Formula, Symmetry, Method, v_l [km/s]
monoclinic La2O6W, C2/c, ML-DFT (r2SCAN), 5.0
orthorhombic Cr2Ge2N2RhW, Pmm2, ML-DFT (r2SCAN), 5.7
orthorhombic Pb5PtRu3Sm3, Cmcm, ML-DFT (r2SCAN), 3.5
monoclinic AgSc2Sr8, C2/m, ML-DFT (r2SCAN), 3.0
hexagonal Co3La6PtRh9Zn3, P-62m, ML-DFT (r2SCAN), 4.2
rhombohedral Ge4STe3, R3m, ML-r2SCAN+rVV10, 3.5
triclinic AgMgRhSe4, P1, ML-DFT (r2SCAN), 3.7
ScTaFe3Cl2O9, Pc, ML-r2SCAN+U, 5.6
hexagonal As3Ba3Cl2Ta, P63cm, ML-DFT (r2SCAN), 3.5
cubic BaPdSr2Zn2, Pm-3m, ML-DFT (r2SCAN), 3.2
hexagonal Al2BV6, P-62m, ML-DFT (r2SCAN), 7.3
Ba2V3HAs6O22, P-1, ML-r2SCAN+U, 5.1
monoclinic AsFe2O5, C2/c, ML-r2SCAN+U, 7.0
orthorhombic PrZr2, Imma, ML-DFT (r2SCAN), 3.8
AlPSe4, C2/c, ML-r2SCAN+rVV10, 2.4
tetragonal BTa4Ti, P4/mcc, ML-DFT (r2SCAN), 5.1
CdSnAs2, I-42d, ML-r2SCAN+rVV10, 4.0
cubic FeGaMnPd, F-43m, ML-DFT (r2SCAN), 4.8
tetragonal Ca8FePd9Pt4, I4/mmm, ML-DFT (r2SCAN), 4.0
monoclinic Al3CaPt2, C2/m, ML-DFT (r2SCAN), 4.6
hexagonal C2GeSnTi4, P-6m2, ML-DFT (r2SCAN), 7.1
cubic AsCe6Mg23, Fm-3m, ML-DFT (r2SCAN), 4.7
tetragonal CoLaN, P42/mmc, ML-DFT (r2SCAN), 5.4
cubic BeN2O6, Fm-3, ML-DFT (r2SCAN), 4.4